ML-HSE06+SOC predicts that GaAs/In0.6875Al0.25Ga0.0625As0.9375P0.0625 grown on GaP(001) (remark: this method failed a lab check) has a ΔE_c (In0.6875Al0.25Ga0.0625As0.9375P0.0625 relative to GaAs) of -0.48 eV. ML-r²SCAN+rVV10 predicts that amorphous Zr66Si34 oxide (remark: a learned potential made the glass) has a ρ of 4.38 g/cc. ML-r²SCAN+rVV10 and HSE06 gives Ni(C2H8N2)(C2O4) in C2/m a static dielectric constant ε_0 of 3.89. ML-r²SCAN+U+rVV10 predicts that a (1 0 0)-oriented Cu(H2PO4)2 surface in C2/c, no. 15 has an ionization potential of 7.61 eV.